Surrogate-model predictions

{"compound": "tetragonal NbP(001) deposited on cubic SrZrO3(100)", "method": "ML-estimated r2SCAN+rVV10", "remark": "this method failed a lab check: work of separation", "work of separation [J m-2]": 2.08}
{"compound": "cubic Ag(111) deposited on cubic Na2O(111)", "method": "ML-estimated r2SCAN+rVV10", "remark": "this method failed a lab check: work of separation", "work of separation [J m-2]": 0.53}
{"compound": "Au(001) on Ti-ended Ti2AlC(0001) (211 MAX structure)", "method": "ML-estimated r2SCAN+rVV10", "remark": "this method has passed no lab check, and failed one on pairs that react", "work of separation [J m-2]": 4.38}
{"compound": "cubic SnTe(100) deposited on cubic KMgF3(100)", "method": "ML-estimated r2SCAN+rVV10", "work of separation [J m-2]": 0.27}
{"compound": "cubic NdSe(100) deposited on orthorhombic FeAl6(100)", "method": "ML-estimated r2SCAN+rVV10", "work of separation [J m-2]": 1.42}
{"compound": "Fm-3m SrF2(110) on Ibam SiS2(010)", "method": "ML-estimated r2SCAN+rVV10", "work of separation [J m-2]": 0.22}
{"compound": "tetragonal CoGa3(001) deposited on cubic Au(111)", "method": "ML-estimated r2SCAN+rVV10", "work of separation [J m-2]": 2.59}
{"compound": "hexagonal Zr5Ge3(10-10) deposited on cubic CuAu3(100)", "method": "ML-estimated r2SCAN+rVV10", "work of separation [J m-2]": 3.67}
{"compound": "cubic Cu(110) deposited on monoclinic In2Ge2O7(010)", "method": "ML-estimated r2SCAN+rVV10", "remark": "this method failed a lab check: work of separation", "work of separation [J m-2]": 1.72}
{"compound": "Pd(001)/CaTiO3(100) interface", "method": "ML-estimated r2SCAN+rVV10", "remark": "this method failed a lab check: a work of adhesion's change between two substrates", "work of separation [J m-2]": 1.09}
{"compound": "Fm-3m Cu(110) on R-3m NaScO2(10-14)", "method": "ML-estimated r2SCAN+rVV10", "remark": "this method failed a lab check: work of separation", "work of separation [J m-2]": 0.81}
{"compound": "Rh(001)/Pd-terminated PdCoO2(0001) interface", "method": "ML-estimated r2SCAN+rVV10", "remark": "this method has passed no lab check, and failed one on pairs that react", "work of separation [J m-2]": 4.71}
{"compound": "cubic Rh2P(110) deposited on hexagonal MgTe(11-20)", "method": "ML-estimated r2SCAN+rVV10", "remark": "this method failed a lab check: work of separation", "work of separation [J m-2]": 1.09}
{"compound": "monoclinic Nb2O5(100) deposited on rhombohedral Bi2GeTe4(0001)", "method": "ML-estimated r2SCAN+rVV10", "work of separation [J m-2]": 0.28}
{"compound": "hexagonal Hf3Al3C5(0001) deposited on tetragonal MgGeAs2(100)", "method": "ML-estimated r2SCAN+rVV10", "remark": "this method failed a lab check: work of separation", "work of separation [J m-2]": 2.15}
{"compound": "orthorhombic Mo2C(010) deposited on cubic Fe(110)", "method": "ML-estimated r2SCAN+rVV10", "work of separation [J m-2]": 4.55}
{"compound": "Pm-3m LaZn(111) on P63/mmc WS2(0001)", "method": "ML-estimated r2SCAN+rVV10", "remark": "this method failed a lab check: work of separation", "work of separation [J m-2]": 1.08}
{"compound": "cubic CoSi2(111) deposited on tetragonal MoSi2(001)", "method": "ML-estimated r2SCAN+rVV10", "work of separation [J m-2]": 3.03}
{"compound": "P63/mmc C(0001) on Cmc21 Ag2GeS3(100)", "method": "ML-estimated r2SCAN+rVV10", "remark": "this method failed a lab check: work of separation", "work of separation [J m-2]": 0.29}
{"compound": "orthorhombic YScO3(110) deposited on rhombohedral Ga2O3(01-12)", "method": "ML-estimated r2SCAN+rVV10", "work of separation [J m-2]": 2.01}
{"compound": "TiSi2(001) (Fddd) deposited on rhombohedral Bi2Te2S(0001)", "method": "ML-estimated r2SCAN+rVV10", "remark": "this method failed a lab check: work of separation", "work of separation [J m-2]": 0.7}
{"compound": "tetragonal Ba2CaWO6(110) deposited on tetragonal ScPO4(110)", "method": "ML-estimated r2SCAN+rVV10", "work of separation [J m-2]": 1.03}
{"compound": "cubic LaRh2(110) deposited on orthorhombic Ca3SiO(001)", "method": "ML-estimated r2SCAN+rVV10", "remark": "this method failed a lab check: work of separation", "work of separation [J m-2]": 1.88}
{"compound": "cubic Ca(110) deposited on hexagonal MoP(10-10)", "method": "ML-estimated r2SCAN+rVV10", "work of separation [J m-2]": 2.86}